Estimated by a model fitted to DFT

surrogate HSE predicts that O-site F adjacent to Hf-site Mo (F_O–Mo_Hf) in monoclinic hafnia (remark: shallow levels aren't counted) has a transition level ε(3+/2+) measured from the VBM of 2.28 eV. estimated HSE gives Ga-site Li adjacent to the Cl interstitial (Li_Ga–Cl_i) in monoclinic gallium(III) oxide (remark: shallow levels aren't counted) a transition level ε(+/0) measured from the VBM of 1.23 eV. ML-predicted HSE predicts that Hf-site Ga adjacent to Hf-site K (Ga_Hf–K_Hf) in ordered Hf0.5Zr0.5O2 in Pc (an ordered alloy) (remark: shallow levels aren't counted) has a transition level ε(-/2-) measured from the VBM of 1.29 eV. ML-HSE gives O-site C adjacent to Al-site Cd (C_O–Cd_Al) in alpha-aluminum oxide (remark: shallow levels aren't counted) a transition level ε(3+/2+) measured from the VBM of 2.44 eV. ML-estimated HSE gives Al-site P adjacent to Al-site Sc (P_Al–Sc_Al) in aluminum nitride (remark: shallow levels aren't counted) a transition level ε(2+/0) measured from the VBM of 3.76 eV. estimated HSE gives Ga on O's site next to Zn on Mg's site in MgO in Fm-3m (remark: shallow levels aren't counted) a transition level ε(3+/+) measured from the VBM of 2.41 eV. surrogate HSE predicts that interstitial H next to interstitial Li in C in Fd-3m (remark: shallow levels aren't counted) has a transition level ε(+/0) measured from the VBM of 1.86 eV. surrogate HSE predicts that O-site Cl adjacent to O-site N (Cl_O–N_O) in bixbyite indium(III) oxide (remark: shallow levels aren't counted) has a transition level ε(+/0) measured from the VBM of 1.4 eV. estimated HSE gives N-site Cl adjacent to Ga-site Li (Cl_N–Li_Ga) in gallium nitride (remark: shallow levels aren't counted) a transition level ε(+/0) measured from the VBM of 0.36 eV. estimated HSE gives Be on Zr's site next to C on O's site in monoclinic ZrO2 in P21/c (remark: shallow levels aren't counted) a transition level ε(0/4-) measured from the VBM of 3.88 eV. ML-estimated HSE predicts that N-site Te adjacent to the Si vacancy (Te_N–V_Si) in β-silicon nitride in P6_3/m (remark: shallow levels aren't counted) has a transition level ε(2-/3-) measured from the VBM of 3.51 eV. ML-estimated HSE predicts that substitutional P adjacent to the H interstitial (P_Si–H_i) in silicon (remark: shallow levels aren't counted) has a transition level ε(2+/0) measured from the VBM of 0.08 eV.